# Learned estimates of DFT results (not calculations)

Task: estimate the ML-r2SCAN meta-GGA result for La11Mn3C18 (space group C2/m).
Answer: formation energy per atom -0.32 eV atom⁻¹